Predictions of a model fitted to DFT.

When TiCaN<sub>2</sub> in P4/nmm, no. 129 (at 300 K) is calculated with ML-DFT (r2SCAN), the median free path (heat carriers) is 14.0 nm.